A fitted model's guesses for known or invented materials:

According to ML-r²SCAN, tetragonal Ba2SbO4 (space group I4/mmm) has a R at the reflectance dip of 2 %.

According to ML-r²SCAN, tetragonal Rh4MgSi3 (space group P4/mmm) has a density of states at the Fermi level of 0.30 per eV per atom.

At the ML-r2SCAN+U level, monoclinic SrMnSe2O8 (space group C2/m) shows a hole effective mass along [001] of 10 m_e.

According to ML-r²SCAN, CaPd4In6 (space group I-42m) has a reflectivity at 650 nm of 56 %.